Task: estimate the ML-DFT-HSE06 result for Ta2Ru4GaSn [Fd-3m].
Answer: estimated bandgap 0.00 eV

Task: estimate the ML-r2SCAN+rVV10 result for SnSe₂ monolayer supported on Pt₃Sn (111).
Answer: work per unit area to rigidly separate the interface 1.50 J m⁻²